# Learned estimates of DFT results for possibly hypothetical materials

ML-r2SCAN+rVV10 predicts that Bi2Sb2Te3MoSe2Cl3 in P21 has a mean lattice thermal conductivity with one isotope of each element at 300 K by the Boltzmann equation in r2SCAN of 1.09 W/(m K).